Properties predicted by machine learning for known or invented materials

| Compound | Method | Remark | Result |
|---|---|---|---|
| crystalline Hf$_3$Nb–a-Al$_2$O$_3$ interface | ML-r²SCAN | a learned potential made the glass; this method failed a lab check | effective work function 3.65 eV |
| WSi$_2$N$_4$ monolayer contacted by TaC(100) | ML-r2SCAN+rVV10 | - | work of separation without relaxation 0.44 J m-2 |